Neural-network predictions (not first-principles results)

When Ta3B2 (100)/LuNiSb (110) is calculated with ML-r2SCAN+rVV10 (remark: this method failed a lab check), the W_sep is 3.22 J/m2. When PrMg (111)/hexagonal NbN (10-10), fit 2 is calculated with ML-r2SCAN+rVV10 (remark: this method failed a lab check), the W_sep is 2.46 J/m2. When Sr2Ta2O7 (010)/HfTe5 (010) is calculated with ML-r2SCAN+rVV10 (remark: this method failed a lab check), the W_sep is 0.33 J/m2. We ran ML-r2SCAN+rVV10 on Zr5Ge3 (10-10)/YF3 (101) (remark: this method failed a lab check) and found that its W_sep is 1.21 J/m2. We ran ML-r2SCAN+rVV10 on CuAl (11-2)/hexagonal C (0001) (remark: this method failed a lab check) and found that its W_sep is 0.37 J/m2. When Pnma Cd2GeAs4(001) on Pbcm TlF(001) is calculated with ML-r2SCAN+rVV10 (remark: this method failed a lab check), the W_sep is 0.41 J/m2. When BP (110)/CdBr2 (0001) [4H polytype] is calculated with ML-r2SCAN+rVV10 (remark: this method failed a lab check), the W_sep is 0.21 J/m2. We ran ML-r2SCAN+rVV10 on Co2Si (100)/CuScS2 (11-20) (remark: this method failed a lab check) and found that its W_sep is 2.56 J/m2.